Crystal  Method  Remark  ε(0)
amorphous 51.5P₂O₅-28.8ZnO-19.7CaO (mol%)  ML-DFT (r2SCAN)  a learned potential made the glass  6.3
amorphous Si85B15 oxynitride with 83% N  ML-DFT (r2SCAN)  a learned potential made the glass  8
amorphous Si50Ca38Fe12 oxide  ML-DFT (r2SCAN)  a learned potential made the glass  8
amorphous 40HfO₂-35SiO₂-25BaO (mol%)  ML-DFT (r2SCAN)  a learned potential made the glass  11
amorphous 62.4ZnO-27.4Ga₂O₃-10.2HfO₂ (mol%)  ML-DFT (r2SCAN)  a learned potential made the glass  13
amorphous Co48Li29Ge23 oxide  ML-DFT (r2SCAN)  a learned potential made the glass  11
amorphous La₀.₅₅Si₀.₂₆Hf₀.₁₉O₀.₇₅₇N₀.₆₄₅  ML-DFT (r2SCAN)  a learned potential made the glass  22
amorphous 48.2SiO₂-39.8GeO₂-4.7La₂O₃-7.3ZnO (mol%)  ML-DFT (r2SCAN)  a learned potential made the glass  6.6
amorphous 79.6SnO₂-7.5Ga₂O₃-12.9SiO₂ (mol%)  ML-DFT (r2SCAN)  a learned potential made the glass  13
amorphous 75.8HfO₂-24.2Lu₂O₃ (mol%)  ML-DFT (r2SCAN)  a learned potential made the glass  17
amorphous 55WO₃-23HfO₂-22ZnO (mol%)  ML-DFT (r2SCAN)  a learned potential made the glass  12
amorphous Si62N12H19O7 at 2.135 g/cm³  ML-DFT (r2SCAN)  a learned potential made the glass  11